Machine-learning estimates, not calculations

[ML-predicted r²SCAN+rVV10] SrPd2(100) [Fd-3m]/CuInTe2(001) [I-42d] junction (remark: this method failed a lab check: work of separation): work of separation = 2.1 J/m²
[ML-predicted r²SCAN+rVV10] Ti3Al(0001) [P6_3/mmc]/RuP2(010) [Pnnm] junction (remark: this method failed a lab check: work of separation): work of separation = 4.52 J/m²
[ML-predicted r²SCAN+rVV10] Bi(0001) [R-3m]/LaAlO3(01-12) [R-3c] junction (remark: this method failed a lab check: work of separation): work of separation = 0.58 J/m²
[ML-predicted r²SCAN+rVV10] Re(0001) [P6_3/mmc]/W5Si3(101) [I4/mcm] junction: work of separation = 5.14 J/m²
[ML-predicted r²SCAN+rVV10] Ti3B4(001) [Immm]/CeO2(110) [Fm-3m] junction (remark: this method failed a lab check: work of separation): work of separation = 2.82 J/m²
[ML-predicted r²SCAN+rVV10] HoTl(111) [Pm-3m]/KBr(110) [Fm-3m] junction (remark: this method failed a lab check: work of separation): work of separation = 0.53 J/m²
[ML-predicted r²SCAN+rVV10] TbMg(100) [Pm-3m]/Zr(0001) [P6_3/mmc] junction: work of separation = 2.65 J/m²
[ML-predicted r²SCAN+rVV10] Co(0001) on top of LiGaO2(100) (remark: this method failed a lab check: a work of adhesion's change between two substrates): work of separation = 1.81 J/m²
[ML-predicted r²SCAN+rVV10] I4/mmm NbGa3(001) on Pnma YCuS2(100) (remark: this method failed a lab check: work of separation): work of separation = 1.15 J/m²
[ML-predicted r²SCAN+rVV10] Co(0001) on top of Co-terminated CoSi(111) (remark: this method has passed no lab check, and failed one on pairs that react): work of separation = 3.75 J/m²
[ML-predicted r²SCAN+rVV10] ZnTe(110) [F-43m]/RbSmO2(0001) [R-3m] junction: work of separation = 0.23 J/m²
[ML-predicted r²SCAN+rVV10] NdGa2(10-11) [P6/mmm]/ScRh3(100) [Pm-3m] junction: work of separation = 4.18 J/m²
[ML-predicted r²SCAN+rVV10] InAs(110) [F-43m]/TbNiSb(110) [F-43m] junction: work of separation = 1.63 J/m²
[ML-predicted r²SCAN+rVV10] Pm-3m ZrRh3(100) on Pm-3m LaZn(110): work of separation = 3.94 J/m²
[ML-predicted r²SCAN+rVV10] Pm-3m RuAl(110) on Pm-3m CsBr(110) (remark: this method failed a lab check: work of separation): work of separation = 0.56 J/m²
[ML-predicted r²SCAN+rVV10] CsICl2(11-20) [R-3m]/SiGe(110) [F-43m] junction: work of separation = 0.57 J/m²
[ML-predicted r²SCAN+rVV10] Cmcm CaAg(001) on P3121 GeO2(10-10) (remark: this method failed a lab check: work of separation): work of separation = 3.16 J/m²
[ML-predicted r²SCAN+rVV10] Cmmm BiTi8O7(010) on P63/mmc NbSe2(0001): work of separation = 1.32 J/m²
[ML-predicted r²SCAN+rVV10] Fd-3m HfW2(110) on C2/m CuAl(10-1): work of separation = 4.2 J/m²
[ML-predicted r²SCAN+rVV10] ScSe(100) [Fm-3m]/PbTiO3(110) [Pm-3m] junction (remark: this method failed a lab check: work of separation): work of separation = 1.77 J/m²
[ML-predicted r²SCAN+rVV10] I4/mcm W5Si3(110) on Pm-3m ScPt(110): work of separation = 3.36 J/m²
[ML-predicted r²SCAN+rVV10] Nb(110) on top of ReB2(10−10) (remark: this method has passed no lab check, and failed one on pairs that react): work of separation = 5.44 J/m²
[ML-predicted r²SCAN+rVV10] VB2(10-11) [P6/mmm]/Ag3Sn(100) [Pmmn] junction: work of separation = 1.78 J/m²
[ML-predicted r²SCAN+rVV10] Tb(0001) [P6_3/mmc]/LaCu2(0001) [P6/mmm] junction: work of separation = 2.87 J/m²